The (10$\bar{1}$4) surface plane of La$_2$O$_3$ (lanthanum oxide) (R$\bar{3}$, no. 148) was studied in ML-r2SCAN, where its surface energy equals 0.81 J/m2.
The (001) surface plane of K$_3$CaSn$_2$Br$_9$ (potassium calcium tin bromide) (Pnma, no. 62) was studied in ML-r2SCAN+rVV10, where its surface energy equals 0.22 J/m2.
The (20-1) surface of HfTaLa4 (C2/m) was studied in ML-r2SCAN+U, where its surface energy equals 0.81 J/m2.
Within ML-r2SCAN, the (10-11) surface of La2YScCu4 (P-3m1) is found to have a surface energy of 1.08 J/m2.
The (001) surface of CaBeBr4 (P21/c) was studied in ML-r2SCAN+rVV10, where its surface energy equals 0.17 J/m2.
Within ML-r2SCAN+rVV10, the (110) surface of Au3Ga2Sn (Pmma) is found to have a surface energy of 0.86 J/m2.
intermetallic Sc$_8$Ti(001) (I4/mmm, no. 139) was studied in ML-r2SCAN+rVV10, where its surface energy equals 1.28 J/m2.
Within ML-r2SCAN, the (110) surface of LaGaMoO6 (Pna21) is found to have a surface energy of 0.93 J/m2.